GaS9ScTiZr2 [#129] was studied in ML-r2SCAN+rVV10, where its estimated band gap equals 0.18 eV. Within ML-r²SCAN, Mg8PtSn2 [#71] is found to have an estimated band gap of 0.00 eV. AgCdF6Ga [#102] was studied in ML-r²SCAN, where its estimated band gap equals 1.90 eV. Within ML-r²SCAN, BPd3Sc2 [#65] is found to have an estimated band gap of 0.00 eV.